# Output of a DFT surrogate for materials that may not exist

GaB$_7$Sb$_8$ (space group P$\bar{1}$, No. 2) by ML-DFT-r2SCAN -> electrical resistivity at 300 K 29.4 micro-ohm cm
TaRhWAl (space group P$\bar{4}$m2, No. 115) by ML-DFT-r2SCAN -> heat of formation -0.45 eV per atom
Pb$_2$ZrS$_4$ (space group I$\bar{4}$2d, No. 122), (101) face by ML-DFT-r2SCAN -> E$_{surf}$ 0.33 J m⁻²
Mg3Ni3Fe2O9 (space group P31m) by ML-DFT-HSE06 -> heat of formation -1.97 eV per atom
Pd(111) on a BeO(10$\bar{1}$0) substrate by ML-r2SCAN+rVV10 with HSE06 band edges -> Schottky barrier Φ$_n$ 5.91 eV
Rh(111) on a ZnWO$_4$(010) substrate by ML-r2SCAN+rVV10 with HSE06 band edges -> Schottky barrier Φ$_n$ 0.81 eV
PO$_2$ (space group P2$_1$/m, No. 11) by ML-r2SCAN+rVV10 -> m$_e$* 1.37 m_0
Sb$_2$PdZrO$_6$ (space group C2, No. 5), Zr$_{Pd}$, Δμ at the growth limit of lowest defect ΔH$_f$ by ML-r2SCAN with HSE06 band edges (remark: further charges may be stable) -> defect formation energy at mid-gap 2.94 eV